Machine-learning estimates for materials that may not exist

magnesium cobalt chromium oxide MgCoCrO₄ (Imma) / ML-HSE06, on the structure from r2SCAN+U / optical dielectric constant ε_∞ calculated with HSE06 4.45
amorphous Se3Ge4S93 / ML-r2SCAN+D3 (remark: a learned potential made the glass) / formation energy E_f -0.02 eV per atom
scandium silicide Sc₅Si₃ (P6₃/mcm), Sc/Si site exchange, charge: 0 / ML-r2SCAN / site-exchange energy for two neighboring atoms 4.85 eV
Ge₀.₂₅Si₀.₇₅/Al₀.₅Ga₀.₅As₀.₅₆₂₅P₀.₄₃₇₅ heterojunction grown on Ge(110) / ML-HSE06 + SOC (remark: this method failed a lab check) / conduction-band offset (Al₀.₅Ga₀.₅As₀.₅₆₂₅P₀.₄₃₇₅ minus Si₀.₇₅Ge₀.₂₅) 0.46 eV